{"formula": "TiS/diamond(110) interface", "xc": "ML-r²SCAN with HSE06 band edges", "remark": "this method failed a lab check", "electron Schottky barrier [eV]": 4.18}
{"formula": "PtAl2/GaAs(001) interface", "xc": "ML-r²SCAN with HSE06 band edges", "remark": "this method failed a lab check", "electron Schottky barrier [eV]": 0.72}
{"formula": "TiNi2Ga/Si(111) interface, with interfacial Mo", "xc": "ML-r²SCAN with HSE06 band edges", "remark": "this method failed a lab check", "electron Schottky barrier [eV]": 0.38}
{"formula": "NiSi on InAlP2(110)", "xc": "ML-r²SCAN with HSE06 band edges", "remark": "this method failed a lab check", "electron Schottky barrier [eV]": 1.05}
{"formula": "ScNiGa2 on AlP(110)", "xc": "ML-r²SCAN with HSE06 band edges", "remark": "this method failed a lab check", "electron Schottky barrier [eV]": 0.52}
{"formula": "NbZn3/Ga2AsP(110) interface", "xc": "ML-r²SCAN with HSE06 band edges", "remark": "this method failed a lab check", "electron Schottky barrier [eV]": 1.01}
{"formula": "Au3Zn on 4H-SiC(0001)", "xc": "ML-r²SCAN with HSE06 band edges", "remark": "this method failed a lab check", "electron Schottky barrier [eV]": 1.63}
{"formula": "TiCo3/4H-SiC(000-1) interface", "xc": "ML-r²SCAN with HSE06 band edges", "remark": "this method failed a lab check", "electron Schottky barrier [eV]": 1.37}
{"formula": "Ni3Sn4/AlSb(001) interface", "xc": "ML-r²SCAN with HSE06 band edges", "remark": "this method failed a lab check", "electron Schottky barrier [eV]": 0.98}
{"formula": "Zr3Ir/4H-SiC(000-1) interface", "xc": "ML-r²SCAN with HSE06 band edges", "remark": "this method failed a lab check", "electron Schottky barrier [eV]": 1.32}
{"formula": "TiZn2/AlGaSb2(001) interface", "xc": "ML-r²SCAN with HSE06 band edges", "remark": "this method failed a lab check", "electron Schottky barrier [eV]": 0.48}
{"formula": "Nb3Ga2/c-BN(001) interface", "xc": "ML-r²SCAN with HSE06 band edges", "remark": "this method failed a lab check", "electron Schottky barrier [eV]": 3.22}